Machine-learning estimates for real and hypothetical materials

Calculations on Nd<sub>4</sub>Ge<sub>3</sub>Bi<sub>6</sub> in Cmcm, orthorhombic with ML-rev-vdW-DF2 yield an E<sub>form</sub> of -0.61 eV per atom.
With ML-r2SCAN meta-GGA, we obtain for Zn3Ga2Se6 in C2 an E<sub>form</sub> of -0.79 eV per atom.
With ML-r2SCAN meta-GGA, we obtain for Tc<sub>3</sub>Pr<sub>6</sub>Li<sub>2</sub>N<sub>4</sub> in P6<sub>3</sub>/mmc, hexagonal an E<sub>form</sub> of -0.78 eV per atom.
With ML-r2SCAN meta-GGA, we obtain for Hg<sub>8</sub>Ga in P6/mmm, hexagonal an E<sub>form</sub> of 0.05 eV per atom.